| crystal | space group | method | long-wavelength refractive index |
|---|---|---|---|
| Cs4NdScHg2I11 | Pmm2 | ML-r2SCAN+rVV10 shifted to the HSE06 gap | 2.17 |
| Ni2S7Sn2Sr | I4/mmm | ML-r2SCAN+U shifted to the HSE06 gap | 2.85 |
| BaCaH12Sr2Tc2 | F-43m | ML-r2SCAN shifted to the HSE06 gap | 2.24 |
| Sr6BeZr(BO3)6 | R-3 | ML-r2SCAN shifted to the HSE06 gap | 1.71 |